Neural-network predictions for known or invented materials (not calculations)

ML-r²SCAN+rVV10 run on non-crystalline strontium niobium silicon oxide (Nb/(Sr+Nb+Si) = 0.33, Si/(Sr+Nb+Si) = 0.06) (remark: a learned potential made the glass) finished: ΔE_form = -3.17 eV atom⁻¹
ML-r²SCAN+rVV10 run on non-crystalline silicon aluminum titanium boron oxide (Al/(Si+Al+Ti+B) = 0.26, Ti/(Si+Al+Ti+B) = 0.23, B/(Si+Al+Ti+B) = 0.19) (remark: a learned potential made the glass) finished: ΔE_form = -3.00 eV atom⁻¹
ML-r²SCAN+rVV10 run on amorphous B35Al23Sb22La20 oxynitride with 42% N (remark: a learned potential made the glass) finished: ΔE_form = -2.03 eV atom⁻¹
ML-r²SCAN+rVV10 run on amorphous Ge15Se39Te46 (remark: a learned potential made the glass) finished: ΔE_form = -0.01 eV atom⁻¹
ML-r²SCAN+rVV10 run on non-crystalline Ti-doped HfO2 (19 cation % Ti) (remark: a learned potential made the glass) finished: ΔE_form = -3.66 eV atom⁻¹
ML-r²SCAN+rVV10 run on non-crystalline Te-Sn-Ga-Hf (26 at.% Sn, 10 at.% Ga and 7 at.% Hf, balance Te) (remark: a learned potential made the glass) finished: ΔE_form = -0.23 eV atom⁻¹
ML-r²SCAN+rVV10 run on non-crystalline SiB3.2C5.3N0.5 (3.048 g/cc) (remark: a learned potential made the glass) finished: ΔE_form = 0.33 eV atom⁻¹
ML-r²SCAN+rVV10 run on non-crystalline silicon aluminum hafnium oxide (Al/(Si+Al+Hf) = 0.29, Hf/(Si+Al+Hf) = 0.27) (remark: a learned potential made the glass) finished: ΔE_form = -3.20 eV atom⁻¹